# Output of a DFT surrogate for materials that may not exist (not calculations)

Q: What does ML-HSE06 give for a (121)-oriented surface of LuNbO₃ in Ima2, no. 46 (from the bulk band edges)?
A: The ionization potential is 4.3 eV.

Task: estimate the ML-r2SCAN+rVV10 result for monolayer MoSe2 on Mg(10-10).
Answer: unrelaxed work of separation 0.5 J/m²

Q: What does ML-HSE06 give for ZrRh₂SnSb₂ in P-42m, no. 111?
A: The estimated band gap is 0.1 eV.

Task: estimate the ML-r2SCAN+rVV10 result for C₁₂H₁₂O₃S in P-1, no. 2.
Answer: estimated band gap 3.3 eV

Task: estimate the ML-r2SCAN result for TaV₃ in Fm-3m, no. 225.
Answer: resistivity at 300 K 35 μΩ cm

Q: What does ML-r2SCAN+rVV10 give for a-Ge₃₂Te₄₈Se₂₀ (at.%) (remark: a learned potential made the glass)?
A: The formation energy is 0.0 eV/atom.

Task: estimate the ML-r2SCAN+rVV10 result for a (221)-oriented surface of CsBrO₃ in Pnma, no. 62.
Answer: ionization potential 6.6 eV

Q: What does ML-r2SCAN with HSE06 band edges give for VCo₂Ga in contact with AlGaN₂(0001) (remark: this method failed a lab check)?
A: The electron barrier is 1.5 eV.

Task: estimate the ML-r2SCAN+rVV10 result for Tl₄GaCl₅ in I4/mmm, no. 139.
Answer: mean electron effective mass 0.4 electron masses

Q: What does ML-HSE06 + SOC give for the GaP/In₀.₆₂₅Al₀.₃₇₅As₀.₈₁₂₅Sb₀.₁₈₇₅ heterojunction, pseudomorphic on GaSb(001) (remark: this method failed a lab check)?
A: The hole barrier from the first layer into the second is 0.1 eV.

Task: estimate the ML model of the study of a defect (r2SCAN, against HSE06's band edges) result for the point defect Sn_Sb in K₂Nb₃SbO₁₁ in P1, no. 1 (remark: further charges may be stable).
Answer: defect's formation energy in mid-gap, under the growth that favours it 0.6 eV

Q: What does ML-RPBE give for a (150)-oriented surface of YScTi₃Si₅W₂ in C222, no. 21?
A: The adsorption energy of H by RPBE is -0.9 eV.